Surrogate-model predictions for known or invented materials (not calculations):

| Crystal | Symmetry | Case | Functional | Remark | Result |
|---|---|---|---|---|---|
| Au (111)/NiSi₂ (111) interface | - | - | ML-r2SCAN+rVV10 | this method failed a lab check | W_sep 2.24 J m-2 |
| CaNb₃N | R3̄ | (101̄4) face | ML-DFT-r2SCAN | - | WF 3.06 eV |
| Rb₃Si₁₂Ru₆Pt₁₂Au₁₀ | P2₁/c | - | ML-DFT-r2SCAN | - | rigidity modulus 32.1 GPa |
| amorphous In41Si31Sn18Hf10 oxide | - | - | ML-r2SCAN+rVV10 | a learned potential made the glass | density ρ 5.69 g/cc |
| zinc metasilicate | P1 | Si–Zn exchange defect, charge: 0 | ML-DFT-r2SCAN | - | energy cost of swapping two nearby atoms 2.31 eV |
| MgV2O4 | P-1 | - | ML-r2SCAN+U | - | formation enthalpy -2.65 eV/atom |
| amorphous Al₀.₄₂Si₀.₃₈Zn₀.₁B₀.₁O₁.₆₄ | - | - | ML-DFT-r2SCAN | a learned potential made the glass | static dielectric constant ε0 6.09 |
| Ru(0001) on K-ended KMgF3(001) (cubic perovskite structure) | - | - | ML-r2SCAN+rVV10 with HSE06 band edges | - | Schottky barrier to the conduction band 5.79 eV |
| Cu₂BScSe₂S₂ | C2 | Be incorporated on the B sublattice, at the allowed chemical potentials that minimize its formation energy | ML-r2SCAN with HSE06 band edges | further charges may be stable | defect formation enthalpy with the Fermi energy at midgap -0.10 eV |
| Al₀.₈₁₂₅Ga₀.₁₈₇₅As–Al₀.₁₂₅Ga₀.₈₇₅As₀.₇₅Sb₀.₂₅ heterointerface, strained to GaAs (001) | - | - | ML-HSE06+SOC | this method failed a lab check | valence band discontinuity ΔEv (positive if higher in Al₀.₈₁₂₅Ga₀.₁₈₇₅As) -0.81 eV |
| ML BiOBr supported on Au (111) | - | - | ML-r2SCAN+rVV10 with HSE06 band edges | this method failed a lab check | Schottky barrier to the conduction band -0.08 eV |
| ordered KAl₀.₅Ga₀.₅O₂ | P3̄m1 | (101̄0) face | ML-DFT-r2SCAN | - | VBM depth below vacuum 3.43 eV |
| ordered MgSn₀.₅Ge₀.₅N₂ | Pmn2₁ | H interstitial | ML-r2SCAN with HSE06 band edges | further charges may be stable | (+1/0) donor level above the valence band 2.67 eV |
| amorphous Ta₀.₆Ti₀.₂Te₀.₂O₂.₃ | - | - | ML-r2SCAN+rVV10 | a learned potential made the glass | density ρ 6.55 g/cc |
| Sn₂SeO₄F₂ | C222₁ | - | an ML model of an optimally tuned hybrid with spin-orbit coupling | - | predicted energy band gap 5.20 eV |
| BaPt2In | Pnma | neutral Pt vacancy, Pt-rich | ML-DFT-r2SCAN | - | defect formation energy 0.93 eV |
| YSGG | Ia3̄d | - | ML-r2SCAN and r2SCAN+rVV10 | - | ε(0) 13.8 |
| YGa₆/AlGaN₂ (0001) interface | - | - | ML-DFT-r2SCAN | - | interfacial energy 1.01 J m-2 |
| LuSF | P2₁/c | vacant S site | ML-r2SCAN with HSE06 band edges | further charges may be stable | (+1/0) donor level above the valence band 2.88 eV |
| Al₀.₅Ga₀.₅As₀.₃₁₂₅Sb₀.₆₈₇₅–In₀.₆₂₅Ga₀.₃₇₅P heterointerface, strained to ZnSe₀.₄₃₇₅Te₀.₅₆₂₅ (001) | - | - | ML-HSE06+SOC | this method failed a lab check | valence band discontinuity ΔEv (positive if higher in Al₀.₅Ga₀.₅As₀.₃₁₂₅Sb₀.₆₈₇₅) 0.71 eV |
| MgLi₆Na | P6̄m2 | - | ML-DFT-r2SCAN | - | plasma frequency 5.26 eV |
| VTlK₂Te₄ | I4̄2m | (001) face | ML-r2SCAN+rVV10 | - | surface energy γ 0.26 J m-2 |
| GaZn₂CuS₄ | I4̄ | Au incorporated on the S sublattice | ML-r2SCAN with HSE06 band edges | further charges may be stable | (+1/0) donor level above the valence band 1.00 eV |
| Ni (001)/Sc-ended ScB₂ (112̄1) interface | - | - | ML-r2SCAN+rVV10 | this method failed a lab check | W_sep 3.34 J m-2 |